Surrogate-model predictions

Formula	Method	Remark	Work of separation W_sep [J m-2]
NbPd₃(001) (I4/mmm)/SrSnO₃(010) (Pnma)	estimated r²SCAN+rVV10	this method failed a lab check: work of separation	3.83
As₂Te₃(201) (C2/m)/CsCl(110) (Pm3̄m)	estimated r²SCAN+rVV10	-	0.19
HoTl(110) (Pm3̄m)/FeSn(202̄1) (P6/mmm)	estimated r²SCAN+rVV10	-	2.05
Co₂MnSi(211) (Fm3̄m)/Fe(100) (Im3̄m)	estimated r²SCAN+rVV10	-	4.18
R-3 CaSnO3(01-12) on F-43m GaAs(110)	estimated r²SCAN+rVV10	-	0.99
Ga₂O₃(100) (C2/m)/LiAlGe(110) (F4̄3m)	estimated r²SCAN+rVV10	-	1.24
Pm-3m NbIr3(100) on I4/mmm TiAl3(101)	estimated r²SCAN+rVV10	-	5.14
LaMg(100) (Pm3̄m)/NiSb₂(101) (Pnnm)	estimated r²SCAN+rVV10	-	2.38
Pd(100) (Fm3̄m)/NaHoS₂(101̄4) (R3̄m)	estimated r²SCAN+rVV10	this method failed a lab check: work of separation	1.71
LaZn₅(101̄0) (P6/mmm)/Si(100) (Fd3̄m)	estimated r²SCAN+rVV10	this method failed a lab check: work of separation	2.34
Pt₂Ge(101̄0) (P6̄2m)/TmAu(100) (Pm3̄m)	estimated r²SCAN+rVV10	-	4.12
N-terminated tungsten carbide-structured TaN(0001)–Tl(0001) interface	estimated r²SCAN+rVV10	this method has passed no lab check, and failed one on pairs that react	1.61